monoclinic MgScVZnN4 in C2, monoclinic by ML-HSE06 => estimated E_g (direct) 3.13 eV
orthorhombic Ca2PtSnGe2O10 in Imm2, orthorhombic by ML-HSE06 => estimated E_g (direct) 3.24 eV
orthorhombic CsKS (cesium potassium sulfide) in Pnma, orthorhombic by ML-HSE06 => estimated E_g (direct) 3.53 eV
CaYAuSe3 in Cmcm by ML-HSE06 => estimated E_g (direct) 1.93 eV
triclinic Si16H17IO5 in P-1, triclinic by ML-HSE06 => estimated E_g (direct) 3.37 eV
orthorhombic Na2MnBr2I2 in Cmmm, orthorhombic by ML-HSE06 => estimated E_g (direct) 4.39 eV
orthorhombic NaPdRhO4 (sodium palladium rhodium oxide) in Imma, orthorhombic by ML-r2SCAN => estimated E_g (direct) 0.75 eV
monoclinic MnZnGa2Si3BC8 in Pc, monoclinic by ML-HSE06 => estimated E_g (direct) 1.44 eV
hexagonal Ca4PtO6 (calcium platinum oxide) in P63mc, hexagonal by ML-HSE06 => estimated E_g (direct) 4.14 eV
monoclinic Ca2TbTiO6 (calcium terbium titanium oxide) in C2, monoclinic by ML-r²SCAN+U (remark: 4f levels left out) => estimated E_g (direct) 0.64 eV
cubic LiMgP (lithium magnesium phosphide) in F-43m, cubic by ML-r²SCANh => estimated E_g (direct) 3.60 eV
tetragonal Sc10V4O25 (scandium vanadium oxide) in I-4, tetragonal by ML-HSE06 => estimated E_g (direct) 3.80 eV
tetragonal HgCdF4 (mercury cadmium fluoride) in P4/mmm, tetragonal by ML-r²SCAN0 => estimated E_g (direct) 5.45 eV
monoclinic Cd2AuGaS4 (cadmium gold gallium sulfide) in Cm, monoclinic by ML-HSE06 => estimated E_g (direct) 1.22 eV
monoclinic W2SSe3 in Pm, monoclinic by ML-HSE06 => estimated E_g (direct) 1.72 eV
monoclinic B2Si2ON4 in P21, monoclinic by ML-PBEsol => estimated E_g (direct) 4.61 eV
orthorhombic Ba2PdSe2 (barium palladium selenide) in Pba2, orthorhombic by ML-HSE06 => estimated E_g (direct) 1.28 eV
trigonal BaY2Hf4Se12 (barium yttrium hafnium selenide) in P-31m, trigonal by ML-HSE06 => estimated E_g (direct) 2.47 eV
Na9La18B3O49 in P21 by ML-r2SCAN => estimated E_g (direct) 3.24 eV
monoclinic AlSnSbO6 in P2/m, monoclinic by ML-HSE06 => estimated E_g (direct) 3.51 eV
triclinic O17H16N2S3 in P-1, triclinic by ML-HSE06 => estimated E_g (direct) 7.28 eV
tetragonal Zn2NiO3 (zinc nickel oxide) in P4/mmm, tetragonal by ML-HSE06 => estimated E_g (direct) 3.35 eV
Cs2TlNbS4 in C2/m by ML-HSE06 => estimated E_g (direct) 3.20 eV
Ag2FeAcO4 in P-3m1 by ML-HSE06 => estimated E_g (direct) 2.81 eV
monoclinic LiScGeSe3 in P21/m, monoclinic by ML-HSE06 => estimated E_g (direct) 1.68 eV
rhombohedral FeCrH6 (iron chromium hydride) in R-3, rhombohedral by ML-r²SCAN+U => estimated E_g (direct) 1.85 eV
tetragonal Ra2ScO3Cl in P4/nmm, tetragonal by ML-HSE06 => estimated E_g (direct) 5.18 eV
monoclinic LiGaSi2N4 in Pc, monoclinic by ML-HSE06 => estimated E_g (direct) 5.77 eV
monoclinic Ta10H35Se20N3O4 in Cm, monoclinic by ML-HSE06 => estimated E_g (direct) 1.79 eV
triclinic C8H6BrN3O2 in P-1, triclinic by ML-r²SCAN+rVV10 => estimated E_g (direct) 2.63 eV
monoclinic Sc2MgTiTe6 (scandium magnesium titanium telluride) in P21/c, monoclinic by ML-HSE06 => estimated E_g (direct) 0.84 eV
Fr2Ni3S4 in Fmmm by ML-HSE06 => estimated E_g (direct) 2.66 eV